# Estimates from a network trained on simulations for materials that may not exist (not calculations)

| formula | symmetry | system | method | E_surf [J m-2] |
|---|---|---|---|---|
| Ga2Rb4O5 | C2/c, no. 15 | (110) surface | ML-r²SCAN | 0.4 |
| SnSi3S4 | R3m, no. 160 | (10-11) surface | ML-r2SCAN+rVV10 | 0.4 |